Read every value below as a machine-learned estimate of what the stated method would give, not as a calculation or measurement. Some random noise has been added.

Next is a single Au interstitial where Mo meets Ge(110) (remark: an idealized interface), where surrogate r2SCAN puts the interface segregation energy at -2.75 eV.
If surrogate HSE06 is used for a single Nb interstitial taken up by the V_N defect in wurtzite GaN (remark: all defects neutral), the resulting defect-pair binding energy is 2.8 eV.
For an interface between Zr3Cu4Si2 and Si(110) containing an interstitial O atom (remark: an idealized interface), the surrogate r2SCAN segregation energy (negative when the best interface site is more stable than a site inside the semiconductor) is -1.13 eV.
Our surrogate HSE06 estimate of the neutral binding energy (referenced to the two isolated neutral defects, positive if pairing is favoured) for a pair of adjacent defects in SiGe, ordered as zinc blende (the real alloy is random) comprising H at an interstitial site and Be substituting for Si is 2.0 eV.
Surrogate r2SCAN work of separation (relaxed separated slabs minus the joined interface, per unit area, with the impurity on its preferred side) for Rh(111)/K2NiF4-type Sr2TiO4(001) with B at an areal density of 6.7 nm^-2 between film and substrate (remark: not checked against measurements): 2.6 J/m2.
The value we adopt for the surrogate HSE06 pair stabilization energy (energy saved by combining two neutral defects into a neutral complex) of Sn on the Si sublattice immediately neighbouring a single Nb atom replacing Si in SiGe is 0.1 eV.
The binding energy (neutral pair relative to its separate neutral parts, positive if bound) obtained with surrogate HSE06 for a complex of one Ta atom in place of a host In atom and one Mg atom in place of a host In atom at nearest-neighbour separation in In2O3 (Ia-3) is about 2.97 eV.
